Surrogate-model predictions

## orthorhombic BaCl2 (001) with a fcc Au (111) overlayer
ML-predicted r²SCAN+rVV10 results
remark: this method failed a lab check: work of separation
work of separation: 0.5 J/m²

## cubic Ge (100) with an orthorhombic Sb2S3 (101) overlayer
ML-predicted r²SCAN+rVV10 results
work of separation: 1.12 J/m²

## Pnma Ni2Ge(100) on P63/mmc Ti3AlC2(0001)
ML-predicted r²SCAN+rVV10 results
work of separation: 4.14 J/m²

## orthorhombic SrRuO3 (100) with a hexagonal Ti2GaC (0001) overlayer
ML-predicted r²SCAN+rVV10 results
work of separation: 4 J/m²